{"formula": "RhAsGa2", "sg": "Cmcm", "xc": "ML-r2SCAN meta-GGA", "wavelength (dip in reflectance) [nm]": 528}
{"formula": "Hf2Ge3Si", "sg": "P3_112", "xc": "ML-r2SCAN meta-GGA", "states at Fermi level [per eV per atom]": 0.28}